Q: What does ML-r2SCAN with HSE06 band edges give for a nitrogen-for-sulfur substitution ($\mathrm{N_{S}}$) in AlCuSSe (I2$_1$2$_1$2$_1$) (remark: further charges may be stable)?
A: The transition level above valence band (0/-1) is 0.66 eV.

Q: What does ML-r2SCAN+rVV10 give for the (20$\bar{1}$) O$_3$Sb$_2$ surface (C2/m) (from the bulk band edges)?
A: The ionization energy is 5.47 eV.

Q: What does ML-HSE06 + SOC give for MgTe/ZnMgTe (Zn fraction 0.25) on MgTe(001) (remark: this method failed a lab check)?
A: The electron barrier from the first layer into the second is -0.22 eV.

Task: estimate the ML-r2SCAN+rVV10 result for AsO$_6$Sc$_3$ (Pbca).
Answer: formation energy -3.19 eV/atom

Task: estimate the ML-r2SCAN+rVV10 result for amorphous Si86La14 oxynitride with 20% N (remark: a learned potential made the glass).
Answer: density 3.13 g/cm³

Q: What does ML-r2SCAN+rVV10 give for non-crystalline B$_{74}$C$_7$H$_{12}$N$_7$ (mass density 2.219 g cm⁻³) (remark: a learned potential made the glass)?
A: The formation energy is 0.07 eV/atom.

Task: estimate the ML-r2SCAN result for Au3Cu on c-BN(110).
Answer: interface energy 3.75 J/m²

Task: estimate the ML-HSE06 result for the sodium aluminum selenide Na$_2$Al$_2$Se$_3$ (C2/m).
Answer: estimated band gap 2.49 eV

Task: estimate the ML-r2SCAN result for HO$_2$Sc (P2$_1$/m).
Answer: mean electron effective mass 1.65 m_e

Q: What does ML-HSE06 give for the (0001) As$_2$EuO$_8$Sc$_2$ surface (R$\bar{3}$) (from the bulk band edges)?
A: The ionization energy is 4.27 eV.

Q: What does ML-HSE06 give for Ga$_2$Ge$_9$Po$_9$Si$_8$Sn$_2$ (Fdd2)?
A: The electronic permittivity is 14.8.

Q: What does ML-r2SCAN with HSE06 band edges give for a bismuth-for-oxygen substitution ($\mathrm{Bi_{O}}$) in BO$_4$P (I$\bar{4}$) (in the growth environment that most promotes this defect) (remark: further charges may be stable)?
A: The formation energy with Fermi level in mid gap is 4.76 eV.